Learned estimates of DFT results (not simulated directly).

BaRe5Pd2 (space group Immm, orthorhombic) was studied in ML-DFT-r2SCAN, where its interband ε2 at 0.5 eV equals 52.

Within ML-DFT-r2SCAN, Mg4Rh2TiSi (space group P-6m2, hexagonal) is found to have an interband ε2 at 0.5 eV of 27.0.

Within ML-DFT-r2SCAN, Mg2Ti24Ag5Sn6W3 (space group Immm, orthorhombic) is found to have an interband ε2 at 0.5 eV of 63.

Within ML-r2SCAN+rVV10, Y6Ge2AsS3 (space group C2/m, monoclinic) is found to have an interband ε2 at 0.5 eV of 2.26.